Estimates, from a fitted model

Sn0.08Sb0.92 exhibits an ML-estimated elastic stiffness constant C12 of 35 gigapascals.
Ta0.96Ti0.04C0.98 exhibits an ML-estimated coefficient of thermal expansion of 4.0 10⁻⁶ K⁻¹.
Im-3m Nb0.67Mo0.33 exhibits an ML-estimated bulk modulus K of 205 GPa.
GdIn3(AlO3)4 exhibits an ML-estimated volume per atom V₀ of 10.4 Å³.
Rb3CeI6 exhibits an ML-estimated fusion temperature of 1000 kelvins.
Ru0.99La0.01AsS exhibits an ML-estimated band gap of 1.0 electron-volts.
Ba0.9Cs0.1Fe2Se3 exhibits an ML-estimated band gap of 0.08 electron-volts.
MoHfS4 exhibits an ML-estimated work function of 5.9 electron volts.
Sr3CuNb2O9 exhibits an ML-estimated volume per atom V₀ of 12.3 Å³.
VRhAs exhibits an ML-estimated bulk modulus K of 200 GPa.
YNi2Zn2C exhibits an ML-estimated Debye temperature Θ_D of 361 kelvin.
Ni2Au exhibits an ML-estimated volume per atom V₀ of 13.0 Å³.